Estimated by a model fitted to DFT

{"compound": "Pt2B(10-10) [P6_3/mmc]/nickel ditelluride (0001) [P-3m1]", "method": "ML-predicted r2SCAN+rVV10", "work of separation per unit area [J/m2]": 1.49}
{"compound": "Ba4Sb2O(001) [I4/mmm]/calcium oxide (100) [Fm-3m]", "method": "ML-predicted r2SCAN+rVV10", "work of separation per unit area [J/m2]": 0.49}
{"compound": "NaTlO2(10-14) [R-3m]/zinc selenide (110) [F-43m]", "method": "ML-predicted r2SCAN+rVV10", "work of separation per unit area [J/m2]": 0.47}
{"compound": "lanthanum monosulfide (100) [Fm-3m]/gallium oxide (100) [C2/m]", "method": "ML-predicted r2SCAN+rVV10", "remark": "this method failed a lab check: work of separation", "work of separation per unit area [J/m2]": 0.97}
{"compound": "TaMoN(001) [P4/nmm]/vanadium phosphide (10-10) [P6_3/mmc]", "method": "ML-predicted r2SCAN+rVV10", "work of separation per unit area [J/m2]": 1.48}
{"compound": "Cu3Al(001) [Pmmn]/gallium phosphide (110) [F-43m]", "method": "ML-predicted r2SCAN+rVV10", "remark": "this method failed a lab check: work of separation", "work of separation per unit area [J/m2]": 1.5}
{"compound": "dinickel boride (110) [I4/mcm]/RbYS2(0001) [R-3m]", "method": "ML-predicted r2SCAN+rVV10", "remark": "this method failed a lab check: work of separation", "work of separation per unit area [J/m2]": 0.45}
{"compound": "iron platinum (001) [P4/mmm]/lanthanum oxychloride (001) [P4/nmm]", "method": "ML-predicted r2SCAN+rVV10", "remark": "this method failed a lab check: work of separation", "work of separation per unit area [J/m2]": 0.75}
{"compound": "niobium(110) [Im-3m]/copper indium oxide (11-20) [R-3m]", "method": "ML-predicted r2SCAN+rVV10", "remark": "this method failed a lab check: work of separation", "work of separation per unit area [J/m2]": 3.02}
{"compound": "KErTe2(0001) [R-3m]/indium monoselenide (0001) [P-6m2]", "method": "ML-predicted r2SCAN+rVV10", "work of separation per unit area [J/m2]": 0.19}
{"compound": "calcium(001)–calcite-type magnesium carbonate (10−14) interface", "method": "ML-predicted r2SCAN+rVV10", "remark": "this method failed a lab check: a work of adhesion's change between two substrates", "interface separation energy [J/m2]": 0.66}
{"compound": "Bi3Se4(0001) [R-3m]/tungsten(110) [Im-3m]", "method": "ML-predicted r2SCAN+rVV10", "work of separation per unit area [J/m2]": 2.21}
{"compound": "zirconium trialuminide (001) [I4/mmm]/YPt3(100) [Pm-3m]", "method": "ML-predicted r2SCAN+rVV10", "work of separation per unit area [J/m2]": 6.02}
{"compound": "Pmmn TaNi3(001) on Fm-3m La(111)", "method": "ML-predicted r2SCAN+rVV10", "work of separation per unit area [J/m2]": 3.52}
{"compound": "dysprosium dihydride (111) [Fm-3m]/radium(100) [Im-3m]", "method": "ML-predicted r2SCAN+rVV10", "work of separation per unit area [J/m2]": 0.73}
{"compound": "titanium trialuminide (101) [I4/mmm]/Cu2ZnSiTe4(103) [I-42m]", "method": "ML-predicted r2SCAN+rVV10", "remark": "this method failed a lab check: work of separation", "work of separation per unit area [J/m2]": 1.95}
{"compound": "Gd2BiO2(001) [I4/mmm]/indium monotelluride (100) [Fm-3m]", "method": "ML-predicted r2SCAN+rVV10", "work of separation per unit area [J/m2]": 1.83}
{"compound": "aluminum(100) [Fm-3m]/KDyS2(10-14) [R-3m]", "method": "ML-predicted r2SCAN+rVV10", "remark": "this method failed a lab check: work of separation", "work of separation per unit area [J/m2]": 0.64}
{"compound": "platinum(110) [Fm-3m]/potassium magnesium fluoride (110) [Pm-3m]", "method": "ML-predicted r2SCAN+rVV10", "remark": "this method failed a lab check: work of separation", "work of separation per unit area [J/m2]": 0.74}
{"compound": "Cmcm SrSn(001) on Cmcm Zr3AlN(001)", "method": "ML-predicted r2SCAN+rVV10", "work of separation per unit area [J/m2]": 1.95}
{"compound": "titanium disilicide (001) [Cmcm]/dinickel silicide (101) [Pnma]", "method": "ML-predicted r2SCAN+rVV10", "work of separation per unit area [J/m2]": 3.49}
{"compound": "magnesium telluride (10-10) [P6_3mc]/AgScSe2(10-12) [P-3m1]", "method": "ML-predicted r2SCAN+rVV10", "work of separation per unit area [J/m2]": 0.56}
{"compound": "TiRu(111) [Pm-3m]/cadmium selenide (111)A [F-43m]", "method": "ML-predicted r2SCAN+rVV10", "remark": "this method failed a lab check: work of separation", "work of separation per unit area [J/m2]": 2.24}
{"compound": "aluminum antimonide (100) [F-43m]/CaGa2As2(11-20) [R-3m]", "method": "ML-predicted r2SCAN+rVV10", "work of separation per unit area [J/m2]": 1.02}